Crystal & Symmetry & Functional & Result \\
\hline
P6422 TaSi2(0001) on Pm-3m SrZrO3(110) & - & ML-r2SCAN+rVV10 & shortest distance across 1.81 Å \\
Ba$_2$Be$_4$Os$_3$Br$_{16}$Cl$_8$ & C2/c, No. 15 & ML-r2SCAN shifted to the HSE06 gap & refractive index at 589 nm 2.21 \\